Estimated by a model fitted to DFT

ML-r2SCAN+rVV10 gives P21/m Ta2Se3(10-1) on Fm-3m TbN(100) (remark: this method failed a lab check: work of separation) an ideal work of separation of 0.71 J/m2.